W6Mo2Lu3YNa4O32 (C2); ML-r2SCAN meta-GGA; electron effective mass 8.5 m0
melt-quenched amorphous 49.4ZrO2–23.5La2O3–27.2MgO (mol%); ML-r2SCAN+rVV10 (remark: a learned potential made the glass); volumetric mass density 5.47 g cm⁻³
RbSO3F (Pnma); ML-r2SCAN meta-GGA; bulk modulus K 16.5 GPa
AuIr3Mg6Y2 (C2/m); ML-r2SCAN meta-GGA; electron-phonon resistivity at 300 K 28.5 μΩ·cm
P63/mmc La(0001) on P63mc MgSe(11-20); ML-r2SCAN+rVV10 (remark: this method failed a lab check); work of interfacial separation 1.18 J/m^2
In0.8125Ga0.1875As0.0625P0.9375/AlAs0.3125Sb0.6875 on In0.125Al0.875Sb(001); ML-HSE06 + SOC (remark: this method failed a lab check); band offset VBM(In0.8125Ga0.1875As0.0625P0.9375) − VBM(AlAs0.3125Sb0.6875) -0.18 eV
film of TiRu(111) [Pm-3m] on BiInO3(100) [Pna21], lattice match 2; ML-r2SCAN+rVV10 with HSE06 band edges (remark: this method failed a lab check); Schottky barrier to the conduction band 1.52 eV
In0.25Al0.75As0.375P0.625/Al0.6875Ga0.3125As0.5625P0.4375 heterostructure, (110) orientation, at the in-plane lattice constant of GaP; ML-HSE06 + SOC (remark: this method failed a lab check); band offset CBM(Al0.6875Ga0.3125As0.5625P0.4375) − CBM(In0.25Al0.75As0.375P0.625) 0.19 eV
a-Al2O3–crystalline MoTaN2 interface; ML-r2SCAN meta-GGA (remark: a learned potential made the glass; this method failed a lab check); eWF 4.86 eV
K2SHI (P21/m); ML-r2SCAN+rVV10; enthalpy of formation -1.19 eV/atom
IrIn6Zn3KSe8O6 (P1), indium on the zinc site, under the most favorable growth conditions for the defect; ML-r2SCAN+rVV10 with HSE06 band edges (remark: further charges may be stable); defect formation energy with E_F halfway between the VBM and CBM 0.20 eV
film of Sn(110) [I41/amd] on BeSiN2(010) [Pna21]; ML-r2SCAN+rVV10 with HSE06 band edges (remark: this method failed a lab check); Schottky barrier to the conduction band 3.49 eV
melt-quenched amorphous C50Si50 (ρ = 2.610 g/cm³); ML-r2SCAN+rVV10 (remark: a learned potential made the glass); tensile modulus 250 GPa
melt-quenched amorphous 90HfO2–10SrO (mol%); ML-r2SCAN meta-GGA (remark: a learned potential made the glass); static dielectric constant ε_0 18.2
BiNdK (210) (Pnma); ML-r2SCAN+rVV10; E_vac − E_F 2.76 eV
Pd2AgS4 (100) (Fd-3m); ML-r2SCAN+D4; E_vac − E_F 5.48 eV
LiZn2Br5 (C2); ML-r2SCAN+rVV10; predicted energy gap 3.78 eV
Ca4IrAu (C2/c), (10-2) surface; ML-r2SCAN meta-GGA; E_vac − E_F 2.78 eV
CaI2 (P-3m1); ML-HSE06 hybrid DFT; ion-clamped dielectric constant 3.55
ZnSe(110) [F-43m]/BaTe(100) [Fm-3m]; ML-r2SCAN+rVV10 (remark: this method failed a lab check); work of interfacial separation 0.32 J/m^2
Ti16PbCa7O40 (101) (Fmm2); ML-r2SCAN meta-GGA; valence band maximum below the vacuum level 6.37 eV
CaSi2S5 (Cmce), (001) surface; ML-r2SCAN meta-GGA; valence band maximum below the vacuum level 6.55 eV
Co2Mn3Ba3C3O9F12 (0001) (P63/m); ML-r2SCAN+U; valence band maximum below the vacuum level 5.61 eV
Sc3FeCu2O7 (C2221); ML-r2SCAN meta-GGA; bulk modulus K 158 GPa
C6H13NO2 (P1), carbon on the nitrogen site, under the most favorable growth conditions for the defect; ML-r2SCAN with HSE06 band edges (remark: further charges may be stable); defect formation energy with E_F halfway between the VBM and CBM 1.29 eV
SiO2/HfO2 (amorphous, oxide dipole layer with Ba/Sr = 75/25); ML-r2SCAN meta-GGA (remark: a learned potential made the glass; this method failed a lab check; the HfO2 is largely crystalline); ΔV_th -1.325 V
Ta5NaK4O15 (Pmm2), temp. 300 K; ML-r2SCAN meta-GGA; lattice contribution to thermal conductivity in the isotopically pure limit 4.4 W m-1 K-1
film of Al(100) [Fm-3m] on PbTiO3(100) [P4mm]; ML-r2SCAN+rVV10 with HSE06 band edges (remark: this method failed a lab check); Schottky barrier to the conduction band 0.26 eV
Ni3Th3Sb7H11 (Amm2); ML-r2SCAN meta-GGA; predicted energy gap 0.00 eV
Al4GaSb5 (I-4), gallium on the aluminum site, under the most favorable growth conditions for the defect; ML-r2SCAN+rVV10 with HSE06 band edges (remark: further charges may be stable); defect formation energy with E_F halfway between the VBM and CBM -0.01 eV
AgTeBr (2L); ML-r2SCAN+rVV10 (remark: this method failed a lab check); interlayer separation energy 0.312 J/m^2
CsHgF3(110) [Pm-3m]/Si3Ge(112) [P-4m2] [diamond structure (110)]; ML-r2SCAN+rVV10 (remark: this method failed a lab check); work of interfacial separation 2.37 J/m^2